Learned estimates of DFT results:

We ran ML-DFT (r2SCAN) on LaGaCu6Sn in P21 and found that its lowest unscreened intraband plasma energy over electric-field directions is 3.36 eV. When La5GaAl2 in #140 is calculated with ML-DFT (r2SCAN), the lowest unscreened intraband plasma energy over electric-field directions is 1.87 eV. When MnCoNiGa in #129 is calculated with ML-DFT (r2SCAN), the lowest unscreened intraband plasma energy over electric-field directions is 5.08 eV. When MgAu2Zn3 in C2/m is calculated with ML-DFT (r2SCAN), the lowest unscreened intraband plasma energy over electric-field directions is 5.90 eV. We ran ML-DFT (r2SCAN) on CoNi6Pd in #141 and found that its lowest unscreened intraband plasma energy over electric-field directions is 6.11 eV. When ZrNi2Sn2 in #129 is calculated with ML-DFT (r2SCAN), the lowest unscreened intraband plasma energy over electric-field directions is 3.22 eV. We ran ML-DFT (r2SCAN) on Ba6Y6Al21Ge3C2 in #157 and found that its lowest unscreened intraband plasma energy over electric-field directions is 1.56 eV. We ran ML-r²SCAN+rVV10 on Ca3Ta9Bi2As2 in P63/mcm and found that its lowest unscreened intraband plasma energy over electric-field directions is 1.63 eV. When Ba2SrY3B3Pd18 in #187 is calculated with ML-DFT (r2SCAN), the lowest unscreened intraband plasma energy over electric-field directions is 2.38 eV. When Na6RhGa2 in #189 is calculated with ML-DFT (r2SCAN), the lowest unscreened intraband plasma energy over electric-field directions is 2.87 eV. When CaZr2Ir2 in #12 is calculated with ML-DFT (r2SCAN), the lowest unscreened intraband plasma energy over electric-field directions is 2.69 eV. We ran ML-DFT (r2SCAN) on Sr8Mg9Sn3GeAu3 in #148 and found that its lowest unscreened intraband plasma energy over electric-field directions is 1.57 eV.